Estimates, from a fitted model

# ML-estimated formation enthalpy [eV/atom]; ML-estimated volume per atom [Å³]; ML-estimated Young's modulus [GPa]
Li2Sn2O5 (Ccc2) = -2.07, 11.0, 160
HgTe2 = -0.11, 31, 39
LaS4 = -1.40, 24, 54
LuMg2 = -0.09, 25, 66
Co7C3 = 0.09, 9.3, 230
K2C3N2O12 = -0.97, 13.1, 25
ScAsF6 = -2.99, 15.8, 27
strontium scandate = -3.73, 12.6, 210
Sc2WSe6 (P321) = -1.15, 23, 53
Nd0.06La1.94C2.946 = -0.34, 17.2, 110
AuIS (Pnma) = 0.02, 29, 22
Mg2Rh = -0.40, 17.1, 100
LiOs2 = 0.10, 14.5, 220
Pr2Zn2Sb (P4/mbm) = -0.77, 25, 90
Rb3SbSe4 (I-42m) = -0.98, 36, 14
Rb5Se3 (P63/mcm) = -1.22, 38, 22